Crystal	Space group	Functional	Bulk modulus B0 [GPa]
Y2O2(CO3)	Ama2	ML-r2SCAN meta-GGA	138